Machine-learned estimates follow: all values approximate what the named method would give, and none is a calculation or measurement. Some random noise has been added.

For a system consisting of an interface between NbSi2 and Ge(110) containing one Li atom in an interstitial position (remark: an idealized interface), the estimated r2SCAN dopant segregation energy (positive if the dopant prefers the semiconductor interior to every interface site) is -1.41 eV.
Within the estimated HSE06 approximation, the neutral-pair binding energy for α-quartz SiO2 containing the Y-on-Si substitution and the C-on-O substitution as nearest neighbours takes the value about 0.63 eV.
The estimated r2SCAN+rVV10 result for the relaxed separation work of W(110) in contact with rhombohedral trifluoride-type AlF3(01-12) across an interface containing H impurities at 1.1e15 cm⁻² (remark: this method failed a lab check: a work of adhesion's change between two substrates) is 0.43 J/m2.
Estimated HSE06 | an extra Zr atom on the monolayer adjacent to the Si_S substitutional defect in monolayer WS2 (remark: all defects neutral) | pairwise binding energy | 3.2 eV
For a system consisting of the nearest-neighbour configuration of one Zr atom in an interstitial position and the H_i defect in SiGe, the estimated HSE06 neutral-pair binding energy is 2.1 eV.
In estimated r2SCAN+rVV10, the work of separation (relaxed, with the impurity staying on whichever surface gives the lower energy) associated with an overlayer of Ir(001) on scheelite-type LiYF4(112) with S at 12.8 atoms per nm² at the buried interface (remark: this method failed a lab check: a work of adhesion's change between two substrates) is about 0.2 J/m2.
For the Sc5Si3/SiGe(001) heterointerface hosting an interstitial Sc atom (remark: an idealized interface), the interface segregation energy (referenced to the dopant inside the semiconductor, negative if the best interface site attracts it) at the estimated r2SCAN level of theory is about -1.7 eV.
